{"formula": "TlCaScBr6", "sg": "P-31c", "xc": "ML-r2SCAN+rVV10", "distance to the next valence band [eV]": 0.504}
{"formula": "thallium magnesium bromide (Tl6MgBr8)", "sg": "Fm-3m", "xc": "ML-r2SCAN+rVV10", "distance to the next valence band [eV]": 0.141}
{"formula": "cesium sodium cadmium chloride (CsNaCdCl4)", "sg": "P21/m", "xc": "ML-r2SCAN+rVV10", "distance to the next valence band [eV]": 0.007}
{"formula": "sodium magnesium zinc fluoride (Na2MgZnF6)", "sg": "P21/c", "xc": "ML-r²SCAN", "distance to the next valence band [eV]": 0.000}
{"formula": "RbAs13S33", "sg": "C2/m", "xc": "ML-r²SCAN", "distance to the next valence band [eV]": 0.013}
{"formula": "C3H7N3O5", "sg": "C2/c", "xc": "ML-r2SCAN+rVV10", "distance to the next valence band [eV]": 0.001}
{"formula": "Na2CeTeS4", "sg": "P2/m", "xc": "ML-r2SCAN+rVV10", "distance to the next valence band [eV]": 0.619}
{"formula": "calcium yttrium thorium telluride (Ca2Y4ThTe10)", "sg": "Cmcm", "xc": "ML-r2SCAN+rVV10", "distance to the next valence band [eV]": 0.037}
{"formula": "AlZnPSe", "sg": "Pca21", "xc": "ML-r2SCAN+rVV10", "distance to the next valence band [eV]": 0.002}
{"formula": "RbNa3OCl2", "sg": "I41/a", "xc": "ML-r2SCAN+rVV10", "distance to the next valence band [eV]": 0.002}
{"formula": "K3FeLu2O6", "sg": "Pnnm", "xc": "ML-r²SCAN", "distance to the next valence band [eV]": 0.001}
{"formula": "Ca2SeS", "sg": "R-3m", "xc": "ML-r²SCAN", "distance to the next valence band [eV]": 0.001}
{"formula": "C13H21CuO4", "sg": "P1", "xc": "ML-r2SCAN+rVV10", "distance to the next valence band [eV]": 0.360}
{"formula": "Zr2H8Se6NiS2", "sg": "P21/c", "xc": "ML-r2SCAN+rVV10", "distance to the next valence band [eV]": 0.007}
{"formula": "BaTa2O6", "sg": "Pmma", "xc": "ML-r²SCAN", "distance to the next valence band [eV]": 0.005}
{"formula": "C10H10ISnO4", "sg": "C2/c", "xc": "ML-r2SCAN+rVV10", "distance to the next valence band [eV]": 0.006}